Tl4Ta2S11 [P-1]
functional: ML-r2SCAN+rVV10
DOS effective mass m*$_{DOS}$ (holes): 3.8 m0